Surrogate-model predictions

At the surrogate HSE06 level, the N_C substitutional defect next to the Pt-on-C substitution in 4H-SiC shows a Fermi-level-dependent binding energy at the valence band's top of -0.83 eV.
According to ML-estimated HSE06, the Cu_Ga-La_Ga pair in ZB GaAs (remark: shallow levels aren't counted) has a ε(-1/-2) referenced to the valence band edge of 0.55 eV.
According to ML-r2SCAN, O_As with a neighbouring V_As in the 0 charge state in AlAs (F-43m) (zinc-blende) has a long-range migration barrier of 2.62 eV.
According to ML-HSE06, a complex of lanthanum substituting for zirconium and substitutional zinc on the zirconium sublattice in HfZrO4 (Pc) (an ordered alloy) (remark: shallow levels aren't counted) has a transition level above valence band (0/-1) of 0.94 eV.
At the estimated DFT-r2SCAN level, interstitial vanadium diffusion in monoclinic ZrO2 (4+ charge state) shows a migration barrier of 2.18 eV.
According to ML-HSE06, a complex of La at an Al site and an extra, interstitial Cl atom in corundum (Al2O3) (remark: shallow levels aren't counted) has a +3/+2 charge-state transition energy above the VBM of 0.16 eV.
According to ML-predicted HSE06, Ge on Mg's site next to interstitial N in rock-salt MgO has a fixed-charge binding energy (q = +2) of 0.44 eV.
At the ML-HSE06 level, a complex of P substituting for Si and Sr substituting for Si in α-quartz SiO2 (remark: shallow levels aren't counted) shows a transition level above valence band (-1/-3) of 7.35 eV.
At the ML-estimated HSE06 level, a complex of lanthanum on the gallium site and tungsten at a zinc site in InGaZnO4 (P2/m) (an ordered alloy) (remark: shallow levels aren't counted) shows a thermodynamic charge transition level (+2/+1) from the valence band of 2.68 eV.
According to ML-estimated HSE06, W on Zn's site next to interstitial H in zinc-blende ZnSe has a complex binding energy for total charge +3 of -0.68 eV.
At the ML-HSE06 level, a complex of Lu substituting for Hf and the V_O defect at nearest-neighbour separation in HfO2 (Pca21) shows a binding energy (positive if they attract) (Fermi level at mid-gap) of 0.72 eV.
At the ML-estimated HSE06 level, Ti at a site normally held by Si and Mg occupying one Si site on neighbouring sites in hafnon, HfSiO4 (remark: shallow levels aren't counted) shows a +2/+1 charge-state transition energy above the VBM of 0.13 eV.
According to ML-HSE06, a nearest-neighbor pair of a Sr atom occupying a Ga site and a Ca_Ga substitution in wurtzite GaN (P63mc) (remark: shallow levels aren't counted) has a location of ε(-1/-2) above the valence band edge of 1.31 eV.
According to estimated HSE06, the nearest-neighbour configuration of the Nb_W substitutional defect and Li on the W sublattice in 2H-WSe2 has a binding energy (positive if they attract) (Li_W(-2) + Nb_W(-1) → Li_W–Nb_W(-3)) of -0.61 eV.
According to ML-predicted r2SCAN, diffusing Co interstitials, q = +3 in YF3 (Pnma) (orthorhombic) has a diffusion barrier of 1.99 eV.
According to ML-predicted HSE06, a Sc_Y substitution paired with a Ti atom occupying an Y site in C-type Y2O3 (remark: shallow levels aren't counted) has an energy of the +1/0 transition above the valence band top of 3.81 eV.
According to ML-predicted HSE06, an extra Li atom between lattice sites directly beside a single Mg atom replacing Si in beta-Si3N4 (P63/m) (remark: shallow levels aren't counted) has an energy of the +1/0 transition below the conduction band bottom of 5.72 eV.
At the ML-HSE06 level, the Al_Si-Ga_Si complex in diamond cubic Si (Fd-3m) shows a neutral-state association energy of 0.6 eV.
According to ML-HSE06, a nearest-neighbor pair of a Ge_La substitution and substitutional chlorine on the oxygen sublattice in hexagonal La2O3 (P-3m1) has a pair binding energy at total charge -2 of 1.44 eV.
At the ML-predicted r2SCAN level, substitutional Ba on the Ti sublattice diffusing with a Ti vacancy in the -6 charge state in TiO2 (I41/amd) (anatase) shows a rate-limiting migration barrier of 2.26 eV.
According to estimated HSE06, Al substituting for Ga next to substitutional N on the O sublattice in β-Ga2O3 (C2/m) (remark: shallow levels aren't counted) has a transition level above valence band (+3/+2) of 0.88 eV.
According to surrogate HSE06, As substituting for N paired with a Ni atom occupying an Al site in wurtzite AlN (P63mc) has an energy released by the reaction As_N(0) + Ni_Al(-2) → As_N–Ni_Al(-2) of 0.84 eV.
According to ML-predicted HSE06, a nearest-neighbor pair of an extra, interstitial C atom and a Zr_In substitution in bixbyite In2O3 (Ia-3) has a binding energy with the Fermi level at the host's own trapped hole's level of -1.38 eV.
According to surrogate r2SCAN, P in interstitial configuration carrying total charge -1 in zinc-blende ZnTe has a migration barrier of 0.62 eV.
At the surrogate r2SCAN level, the interstitial Co atom in the +3 charge state in bixbyite Sc2O3 shows a migration barrier of 2.18 eV.
According to estimated HSE06, Fe occupying one Ge site and Y on the Ge sublattice side by side in quartz-type GeO2 has a pair binding energy for a Fermi level at the host's own trapped hole's level of -0.01 eV.
At the ML-predicted HSE06 level, Si occupying one Cd site with the N_i defect as its nearest neighbour in zinc-blende CdTe shows an association energy for Si_Cd(+2) + N_i(-1) → Si_Cd–N_i(+1) of 1.31 eV.
According to surrogate HSE06, substitutional carbon on the boron sublattice next to potassium substituting for boron in hexagonal BN has a reaction energy gain for C_B(+1) + K_B(+2) → C_B–K_B(+3) of -0.33 eV.
According to ML-predicted HSE06, the first-neighbour pair formed by a single W atom replacing Sn and B occupying one Sn site in rutile SnO2 has a binding energy (positive if they attract) (Fermi level at mid-gap) of 1.29 eV.
According to ML-r2SCAN, the interstitial I atom [+3] in zinc-blende ZnS has a diffusion barrier of 1.29 eV.
At the estimated r2SCAN level, As in interstitial configuration [+3] in zinc-blende GaP shows a migration energy of 1.46 eV.